Learned estimates of DFT results for possibly hypothetical materials (not calculations):

[ML-r2SCAN+rVV10 with HSE06 band edges] RbI (110) [Fm-3m]/AlSb (110) [F-43m] junction: valence offset (film less substrate) = -2.6 eV
[ML-r2SCAN+rVV10 with HSE06 band edges] KMnF3 (100) [Pm-3m]/CaGa2As2 (10-14) [R-3m] junction: valence offset (film less substrate) = -3.8 eV
[ML-r2SCAN+rVV10 with HSE06 band edges] F-43m BP(110) on Pnna BiTaO4(010): valence offset (film less substrate) = 0.2 eV
[ML-r2SCAN+rVV10 with HSE06 band edges] HfSe3 (001) [P2_1/m]/Ge2Te3 (101) [Pnma] junction: valence offset (film less substrate) = -0.6 eV
[ML-r2SCAN+rVV10 with HSE06 band edges] BaSiF6 (11-20) [R-3m]/PbSe (100) [Fm-3m] junction: valence offset (film less substrate) = -5.9 eV
[ML-r2SCAN+rVV10 with HSE06 band edges] Ca2Ga2O5 (010) [Ima2]/GaAs (110) [F-43m] junction: valence offset (film less substrate) = -2.7 eV
[ML-r2SCAN+rVV10 with HSE06 band edges] Tl2PtCl6 (111) [Fm-3m]/GeO2 (100) [P4_2/mnm] junction: valence offset (film less substrate) = 2.3 eV
[ML-r2SCAN+rVV10 with HSE06 band edges] P63/mmc TlInS2(10-12) on P63/mmc MoSe2(0001): valence offset (film less substrate) = 0.1 eV
[ML-r2SCAN+rVV10 with HSE06 band edges] CdZnTe2 (112) [P-4m2] [zincblende (110)]/K2S3 (110) [Cmc2_1] junction: valence offset (film less substrate) = 0.3 eV
[ML-r2SCAN+rVV10 with HSE06 band edges] Li3PO4 (101) [Pnma]/YScO3 (001) [Pnma] junction, coincidence cell 2: valence offset (film less substrate) = -1.9 eV
[ML-r2SCAN+rVV10 with HSE06 band edges] LaSeF (10-10) [P6_3/mmc]/MgTi2O5 (001) [Cmcm] junction: valence offset (film less substrate) = 1.9 eV
[ML-r2SCAN+rVV10 with HSE06 band edges] SiO2 (01-11) [P3_221]/Y2S3 (10-1) [P2_1/m] junction: valence offset (film less substrate) = -3.1 eV
[ML-r2SCAN+rVV10 with HSE06 band edges] I4/m XeIF7(110) on Amm2 BaTiO3(100): valence offset (film less substrate) = -1.6 eV
[ML-r2SCAN+rVV10 with HSE06 band edges] Ba2PbO4 (001) [I4/mmm]/ZnO (10-10) [P6_3mc] junction: valence offset (film less substrate) = -0.3 eV
[ML-r2SCAN+rVV10 with HSE06 band edges] HgCdTe2 (100) [P-4m2] [zincblende (110)]/MgS (100) [Fm-3m] junction: valence offset (film less substrate) = 0.9 eV
[ML-r2SCAN+rVV10 with HSE06 band edges] Pmc21 AlInN2(010) [wurtzite (10-10)] on P63mc ZnO(0001)A, fit 3: valence offset (film less substrate) = 0.6 eV
[ML-r2SCAN+rVV10 with HSE06 band edges] InP (110) [F-43m]/MoS2 (0001) [P6_3/mmc] junction: valence offset (film less substrate) = 0.1 eV
[ML-r2SCAN+rVV10 with HSE06 band edges] P3121 BaZnO2(10-10) on F-43m BP(110): valence offset (film less substrate) = -1.8 eV
[ML-r2SCAN+rVV10 with HSE06 band edges] P63mc ZnO(10-10) on Pmc21 ScAlN2(010) [wurtzite (10-10)]: valence offset (film less substrate) = -0.9 eV
[ML-r2SCAN+rVV10 with HSE06 band edges] RbDyS2 (11-20) [R-3m]/BaZnF4 (010) [Cmc2_1] junction (remark: 4f levels left out): valence offset (film less substrate) = 4.4 eV
[ML-r2SCAN+rVV10 with HSE06 band edges] KBr (110) [Fm-3m]/RuSi (110) [P2_13] junction: valence offset (film less substrate) = -3.1 eV
[ML-r2SCAN+rVV10 with HSE06 band edges] RbSmSe2 (0001) [R-3m]/CdS (10-10) [P6_3mc] junction (remark: 4f levels left out): valence offset (film less substrate) = 2.4 eV
[ML-r2SCAN+rVV10 with HSE06 band edges] C2/m Gd3BiO3(20-1) on P-3m1 Li2CeP2(0001) (remark: 4f levels left out): valence offset (film less substrate) = 1.7 eV
[ML-r2SCAN+rVV10 with HSE06 band edges] P-4m2 Si3Ge(110) [diamond structure (100)] on Pca21 ZrO2(100): valence offset (film less substrate) = 4.1 eV